Surrogate-model predictions

CuAu-I ordered InGaAs2 [P-4m2], Zr on In's site next to interstitial H, an ordered alloy
functional: ML-predicted HSE06
binding energy (positive if they attract) (Zr_In(+1) + H_i(+1) → Zr_In–H_i(+2)): -0.23 eV

corundum (aluminium oxide), rhenium-on-aluminum substitution paired with an oxygen vacancy defect (Re<sub>Al</sub>–v<sub>O</sub>)
functional: ML-predicted HSE06
binding energy (positive if they attract) (Re_Al(-2) + v_O(-1) → Re_Al–v_O(-3)): 2.53 eV

wurtzite ZnO [P63mc], Cl on O's site next to Fe on Zn's site
functional: ML-predicted HSE06
binding energy (positive if they attract) (Fermi level at the conduction band's bottom): 0.09 eV

HfZrO4 [Pc], Li on Zr's site next to a vacancy of O, an ordered alloy
functional: estimated HSE06
binding energy (positive if they attract) (Li_Zr(-3) + v_O(+1) → Li_Zr–v_O(-2)): 1.23 eV

c-silicon, substitutional hafnium atom paired with a substitutional palladium atom (Hf<sub>Si</sub>–Pd<sub>Si</sub>)
functional: ML-predicted HSE06
binding energy (positive if they attract) (Hf_Si(0) + Pd_Si(0) → Hf_Si–Pd_Si(0)): 0.56 eV

periclase (magnesia), aluminum-on-magnesium substitution paired with a potassium-on-magnesium substitution (Al<sub>Mg</sub>–K<sub>Mg</sub>)
functional: surrogate HSE06
binding energy (positive if they attract) (Fermi level at the conduction band's bottom): 0.58 eV

cubic Sc2O3 [Ia-3], F on O's site next to Nb on Sc's site
functional: ML-predicted HSE06
binding energy (positive if they attract) (F_O(+1) + Nb_Sc(+1) → F_O–Nb_Sc(+2)): -0.23 eV

IGZO (InGaZnO<sub>4</sub>) [P2/m, No. 10], zinc vacancy defect paired with an interstitial potassium atom (v<sub>Zn</sub>–K<sub>i</sub>), ordered alloy structure
functional: estimated HSE06
binding energy (positive if they attract) (between neutral defects): 3.41 eV

wurtzite gallium(III) nitride, beryllium-on-gallium substitution paired with an interstitial nickel atom (Be<sub>Ga</sub>–Ni<sub>i</sub>)
functional: ML-predicted HSE06
binding energy (positive if they attract) (Be_Ga(-1) + Ni_i(0) → Be_Ga–Ni_i(-1)): 0.61 eV

α-quartz SiO2 [P3221], Sn on Si's site next to a vacancy of Si
functional: surrogate HSE06
binding energy (positive if they attract) (Sn_Si(0) + v_Si(-2) → Sn_Si–v_Si(-2)): 1.91 eV

hafnium dioxide (HfO<sub>2</sub>) [Pca2<sub>1</sub>, No. 29], tungsten-on-hafnium substitution paired with a tungsten-on-hafnium substitution (W<sub>Hf</sub>–W<sub>Hf</sub>)
functional: surrogate HSE06
binding energy (positive if they attract) (W_Hf(-3) + W_Hf(-3) → W_Hf–W_Hf(-6)): -0.42 eV

wurtzite aluminum nitride [P6<sub>3</sub>mc, No. 186], phosphorus-on-nitrogen substitution paired with a scandium-on-aluminum substitution (P<sub>N</sub>–Sc<sub>Al</sub>)
functional: ML-HSE06
binding energy (positive if they attract) (P_N(+2) + Sc_Al(0) → P_N–Sc_Al(+2)): 0.35 eV

C [Fd-3m], Mg on C's site next to interstitial Ni
functional: estimated HSE06
binding energy (positive if they attract) (Mg_C(0) + Ni_i(+1) → Mg_C–Ni_i(+1)): 3.64 eV

bixbyite indium sesquioxide [Ia-3, No. 206], lithium-on-indium substitution paired with a silicon-on-indium substitution (Li<sub>In</sub>–Si<sub>In</sub>)
functional: estimated HSE06
binding energy (positive if they attract) (Li_In(-1) + Si_In(+1) → Li_In–Si_In(0)): 1.05 eV

anatase titania [I4<sub>1</sub>/amd, No. 141], aluminum-on-titanium substitution paired with an arsenic-on-oxygen substitution (Al<sub>Ti</sub>–As<sub>O</sub>)
functional: estimated HSE06
binding energy (positive if they attract) (Al_Ti(-1) + As_O(-1) → Al_Ti–As_O(-2)): 0.15 eV

zinc-blende SiGe [F-43m], S on Si's site next to interstitial O, an ordered alloy
functional: estimated HSE06
binding energy (positive if they attract) (S_Si(0) + O_i(0) → S_Si–O_i(0)): 0.51 eV

sinoite (disilicon dinitride oxide), fluorine-on-oxygen substitution paired with a hafnium-on-silicon substitution (F<sub>O</sub>–Hf<sub>Si</sub>)
functional: ML-HSE06
binding energy (positive if they attract) (F_O(-1) + Hf_Si(-2) → F_O–Hf_Si(-3)): 0.35 eV

germanium-I, lattice vacancy paired with an interstitial vanadium atom
functional: ML-estimated HSE06
binding energy (positive if they attract) (Fermi level at the conduction band's bottom): 2.44 eV

cubic Y2O3 [Ia-3], As on O's site next to interstitial O
functional: surrogate HSE06
binding energy (positive if they attract) (As_O(+3) + O_i(0) → As_O–O_i(+3)): 4.11 eV

beta-gallia [C2/m, No. 12], nitrogen-on-oxygen substitution paired with a tin-on-gallium substitution (N<sub>O</sub>–Sn<sub>Ga</sub>)
functional: ML-predicted HSE06
binding energy (positive if they attract) (N_O(+1) + Sn_Ga(+1) → N_O–Sn_Ga(+2)): -0.52 eV

cubic boron arsenide, arsenic vacancy defect paired with an interstitial oxygen atom (v<sub>As</sub>–O<sub>i</sub>)
functional: surrogate HSE06
binding energy (positive if they attract) (between neutral defects): 2.63 eV

zinc-blende AlAs [F-43m], Cu on Al's site next to Ga on Al's site
functional: ML-HSE06
binding energy (positive if they attract) (between neutral defects): 0.02 eV

rutile GeO2 [P42/mnm], Mg on Ge's site next to interstitial F
functional: ML-HSE06
binding energy (positive if they attract) (between neutral defects): 1.49 eV

hafnium orthosilicate (HfSiO<sub>4</sub>) [I4<sub>1</sub>/amd, No. 141], copper-on-hafnium substitution paired with a scandium-on-silicon substitution (Cu<sub>Hf</sub>–Sc<sub>Si</sub>)
functional: estimated HSE06
binding energy (positive if they attract) (between neutral defects): 1.42 eV

zinc-blende InP [F-43m], Se on P's site next to Si on P's site
functional: ML-predicted HSE06
binding energy (positive if they attract) (between neutral defects): 1.6 eV

zinc-blende gallium antimonide, beryllium-on-gallium substitution paired with an indium-on-gallium substitution (Be<sub>Ga</sub>–In<sub>Ga</sub>)
functional: ML-predicted HSE06
binding energy (positive if they attract) (between neutral defects): 0.02 eV

hexagonal lanthanum(III) oxide [P-3m1, No. 164], tin-on-lanthanum substitution paired with a lanthanum vacancy defect (Sn<sub>La</sub>–v<sub>La</sub>)
functional: surrogate HSE06
binding energy (positive if they attract) (Sn_La(+1) + v_La(0) → Sn_La–v_La(+1)): 0.53 eV

cassiterite (stannic oxide), carbon-on-oxygen substitution paired with an oxygen vacancy defect (C<sub>O</sub>–v<sub>O</sub>)
functional: ML-estimated HSE06
binding energy (positive if they attract) (C_O(-1) + v_O(+1) → C_O–v_O(0)): 1.47 eV

cubic gallium(III) arsenide, sodium-on-gallium substitution paired with a gallium vacancy defect (Na<sub>Ga</sub>–v<sub>Ga</sub>)
functional: ML-estimated HSE06
binding energy (positive if they attract) (Na_Ga(-2) + v_Ga(-2) → Na_Ga–v_Ga(-4)): -0.55 eV

4H-silicon carbide [P6<sub>3</sub>mc, No. 186], arsenic-on-silicon substitution paired with a fluorine-on-silicon substitution (As<sub>Si</sub>–F<sub>Si</sub>)
functional: estimated HSE06
binding energy (positive if they attract) (As_Si(+1) + F_Si(+2) → As_Si–F_Si(+3)): -0.45 eV

zinc-blende CdTe [F-43m], Mn on Cd's site next to interstitial H
functional: ML-estimated HSE06
binding energy (positive if they attract) (Fermi level at the valence band's top): 0.14 eV

c-boron nitride, hafnium-on-boron substitution paired with a scandium-on-boron substitution (Hf<sub>B</sub>–Sc<sub>B</sub>)
functional: ML-predicted HSE06
binding energy (positive if they attract) (Hf_B(0) + Sc_B(0) → Hf_B–Sc_B(0)): 0.61 eV